Machine-learning estimates, not calculations

crystal, method, remark, result
RuAl (110)/B-terminated TiB2 (0001) interface, ML-estimated r2SCAN+rVV10, "this method has passed no lab check, and failed one on pairs that react", work of interfacial separation per unit area 4.98 J m-2
Co2FeAl (110) (Fm-3m) deposited on BiInO3 (100) (Pna21), ML-estimated r2SCAN+rVV10, this method failed a lab check: work of separation, interface separation energy 1.98 J m-2
InTe (111) (Fm-3m) deposited on AgGaTe2 (101) (I-42d), ML-estimated r2SCAN+rVV10, this method failed a lab check: work of separation, interface separation energy 0.6 J m-2
Ta3Al2C (100) (P4132) deposited on HfC (100) (Fm-3m), ML-estimated r2SCAN+rVV10, -, interface separation energy 3.05 J m-2
TaO2 (100) (P42/mnm) deposited on LaNi2 (111) (Fd-3m), ML-estimated r2SCAN+rVV10, -, interface separation energy 1.83 J m-2
YSi (010) (Cmcm) deposited on FeNi3 (111) (Pm-3m), ML-estimated r2SCAN+rVV10, -, interface separation energy 2.74 J m-2
P4/mmm TiAlN2(001) [rock salt (100)] on P42/mnm SnO2(110), ML-estimated r2SCAN+rVV10, this method failed a lab check: work of separation, interface separation energy 2.55 J m-2
CdBr2 (0001) (P63mc) [4H polytype] deposited on CdCl2 (0001) (R-3m), ML-estimated r2SCAN+rVV10, -, interface separation energy 0.23 J m-2
Cmcm SrSn(010) on Pm-3m AuZn(111), ML-estimated r2SCAN+rVV10, -, interface separation energy 1.47 J m-2
Li (110)/Li2SiO3 (100) interface, ML-estimated r2SCAN+rVV10, this method failed a lab check: a work of adhesion's change between two substrates, work of interfacial separation per unit area 0.69 J m-2
PtCoO2 (0001) (R-3m) deposited on Bi2O2Se (112) (I4/mmm), ML-estimated r2SCAN+rVV10, this method failed a lab check: work of separation, interface separation energy 2.7 J m-2
Pm-3m Ti3AlC(111) on I4/mcm Nb5Ge3(101), ML-estimated r2SCAN+rVV10, -, interface separation energy 4.34 J m-2
ThN (100) (Fm-3m) deposited on Na (100) (Im-3m), ML-estimated r2SCAN+rVV10, -, interface separation energy 0.54 J m-2
HfMo2 (100) (Fd-3m) deposited on ZrW2 (100) (Fd-3m), ML-estimated r2SCAN+rVV10, -, interface separation energy 7.16 J m-2
NaBr (100) (Fm-3m) deposited on SrSnO3 (010) (Pnma), ML-estimated r2SCAN+rVV10, -, interface separation energy 1.13 J m-2
Li(110) on N-ended TaN(10−12) (tungsten carbide structure), ML-estimated r2SCAN+rVV10, "this method has passed no lab check, and failed one on pairs that react", work of interfacial separation per unit area 2.47 J m-2